Surrogate-model predictions

formula  method  separation work [J/m²]
CuRhO2(10-11) (R-3m) on CuSbS2(001) (Pnma)  ML-predicted r2SCAN+rVV10  1.24